None of the values below was calculated or measured; each is a machine-learned estimate of what the named method would yield. Some random noise has been added.

Applied to one Nb atom in an interstitial position sitting between the RhGe film and the Si(001) surface (remark: an idealized interface), ML-r2SCAN gives the interfacial segregation energy as -1.7 eV.
For the Sc-on-Ga substitution and one B atom in place of a host Ga atom on neighbouring sites in GaN (remark: all defects neutral), the pair binding energy at the ML-HSE06 level of theory is 0.6 eV.
When the W(110)/rhombohedral perovskite-type LaAlO3(11-20) boundary decorated with 0.92 ML of H (remark: this method failed a lab check: a work of adhesion's change between two substrates) is treated with ML-r2SCAN+rVV10, the relaxed work of separation is 0.81 J/m2.
Estimated binding energy (separated minus paired, all defects neutral) for vanadium substituting for W and one Nb atom adsorbed on the sheet in adjacent positions in the monolayer WS2 lattice (ML-HSE06): 1.72 eV.
System: the Ba-on-Si substitution and one F atom in place of a host Si atom in adjacent positions in the SiGe (F-43m) lattice; functional: ML-HSE06; neutral-state binding energy: 2.6 eV.
The short answer is that the ML-HSE06 defect-pair binding energy (all species neutral, positive for attraction) for Zn at an interstitial site adjacent to an interstitial Hf atom in orthorhombic Si2N2O is 2.0 eV.
We report the ML-r2SCAN interface segregation energy (referenced to the dopant inside the semiconductor, negative if the best interface site attracts it) for Te on a host lattice site at the plane of contact between Al (fcc) and Si(111) (remark: an idealized interface) as -1.4 eV.
Next is the F_i defect held at a single Be4V defect in Si (Fd-3m), where ML-HSE06 puts the trap binding energy (last interstitial only, all species neutral, positive if trapped) at 3.3 eV.
Method: ML-r2SCAN+rVV10; property: relaxed film-substrate work of separation; structure: Rh(111) deposited over a sheet density of 2.9e14 F atoms per cm² on PtCoO2(01-12) (delafossite structure) (remark: this method has passed no lab check, and failed one on pairs that react); value: 2.3 J/m2.
